Estimates, from a fitted model

Columns: ML-estimated band gap energy [eV]; ML-estimated thermal expansion coefficient [10⁻⁶/K]; ML-estimated low-frequency dielectric constant; ML-estimated room-temperature thermal conductivity [W/(m K)]; ML-estimated bulk modulus [GPa]
Ca$_{0.32}$Hg$_{0.68}$Ce$_{2}$S$_{4}$ | 1.97 12.0 20.0 0.95 69
Sn$_{0.02}$Te$_{0.98}$Pb$_{0.98}$S$_{0.02}$ | 0.29 20.5 401 1.73 41.1
Na$_{0.97}$K$_{0.03}$F | 10.88 33.5 5.1 11.2 46.8
PbK$_{2}$TeO$_{6}$ | 2.28 13.1 14.9 3.63 102
SbSe$_{3}$Y$_{3}$ (space group I4$_{1}$32) | 1.09 10.5 16.3 1.71 56
BiFe$_{0.99}$Zn$_{0.01}$O$_{3}$ | 2.26 8.5 41.4 3.45 104
LiFe$_{3}$Bi$_{4}$O$_{12}$ | 2.06 9.7 41.7 2.35 95
MgGeGa$_{0.97}$Al$_{0.03}$N$_{3}$ | 3.75 4.6 9.6 14.0 167